Machine-learning estimates, not calculations

ML-predicted r²SCAN+rVV10 gives La(001)/MnP-type PdSi(011) (remark: this method has passed no lab check, and failed one on pairs that react) a separation work of 3.01 J/m².
ML-predicted r²SCAN+rVV10 predicts that tetragonal Zr9S2(001) on cubic NaBr(100) (remark: this method failed a lab check: work of separation) has an ideal work of separation (W_sep) of 0.61 J/m².
ML-predicted r²SCAN+rVV10 predicts that cubic SrHg(111) on monoclinic CoGe(100) has an ideal work of separation (W_sep) of 1.92 J/m².
ML-predicted r²SCAN+rVV10 predicts that cubic Mo3Ga(110) on tetragonal TaO2(100) has an ideal work of separation (W_sep) of 2.41 J/m².
ML-predicted r²SCAN+rVV10 predicts that Cmcm NiB(010) on P63/mmc Ti3Al(0001) has an ideal work of separation (W_sep) of 3.96 J/m².
ML-predicted r²SCAN+rVV10 predicts that Cmcm ZrSi2(001) on Pm-3m NiAl(110) has an ideal work of separation (W_sep) of 2.75 J/m².
ML-predicted r²SCAN+rVV10 gives Fm-3m PtSn2(110) on Fm-3m Pb(111) an ideal work of separation (W_sep) of 1.12 J/m².
ML-predicted r²SCAN+rVV10 gives hexagonal Pt2Ge(10-10) on monoclinic Cu6Sn5(100) an ideal work of separation (W_sep) of 2.45 J/m².
ML-predicted r²SCAN+rVV10 gives cubic LaS(100) on monoclinic MoO2(010) an ideal work of separation (W_sep) of 2.06 J/m².
ML-predicted r²SCAN+rVV10 predicts that I4/m Nb4N5(100) on I41/amd Sn(101) has an ideal work of separation (W_sep) of 1.4 J/m².
ML-predicted r²SCAN+rVV10 gives P6222 NbSi2(0001) on Fm-3m Ag(111) an ideal work of separation (W_sep) of 2.41 J/m².
ML-predicted r²SCAN+rVV10 gives hexagonal SrAgP(0001) on rhombohedral Bi2Te2S(0001) an ideal work of separation (W_sep) of 0.9 J/m².
ML-predicted r²SCAN+rVV10 gives Fe(110)/α-MoB-type WB(112) (remark: this method has passed no lab check, and failed one on pairs that react) a separation work of 4.59 J/m².
ML-predicted r²SCAN+rVV10 gives orthorhombic TiB(210) on cubic NbIr3(100) an ideal work of separation (W_sep) of 5.13 J/m².
ML-predicted r²SCAN+rVV10 predicts that hexagonal AlB2(10-11) on orthorhombic BaPd(010) has an ideal work of separation (W_sep) of 1.37 J/m².
ML-predicted r²SCAN+rVV10 predicts that orthorhombic CoB(110) on orthorhombic SnS(100) (remark: this method failed a lab check: work of separation) has an ideal work of separation (W_sep) of 1.35 J/m².